# ML estimates for real and hypothetical materials

Sc2RhZn (Pmma) was studied in ML-r²SCAN, where its imaginary part of the interband dielectric function at 5 eV equals 10.6. Sr2MgGa4Tl3 (P-4m2) was studied in ML-r²SCAN, where its imaginary part of the interband dielectric function at 5 eV equals 4.30.